compound; space group; case; method; heat-carrier mean free path (median) [nm]
Cd2Sb2O7; Fd-3m; at 300 K; ML-r2SCAN meta-GGA; 63
MgZrSN2O11; P-1; at 300 K; ML-r2SCAN meta-GGA; 4
BaCaCuF₆; Imma; at 300 kelvin; ML-r2SCAN meta-GGA; 3.2
AgGaS₄Zn₂; I4̄2m; at 300 kelvin; ML-r2SCAN meta-GGA; 104
Sr2Zn(AsO4)2; C2/m; at 300 K; ML-r2SCAN meta-GGA; 5
Ga₂GeO₇Sr₂; P2₁; at 300 kelvin; ML-r2SCAN meta-GGA; 37
BaMgNiF6; P-31c; at 300 K; ML-r²SCAN+U; 18
ClCuIn₂S₃; Cm; at 300 kelvin; ML-r2SCAN meta-GGA; 53
KLa₂NbO₆; C2/m; at 300 kelvin; ML-r2SCAN meta-GGA; 34
Cd₉S₄Te₈Zn₃; P1̄; at 300 kelvin; ML-r²SCAN+rVV10; 96
InF3; R-3c; at 300 K; ML-r2SCAN meta-GGA; 12
AlBa₁₂O₂₄PSr; P1̄; at 300 kelvin; ML-r2SCAN meta-GGA; 4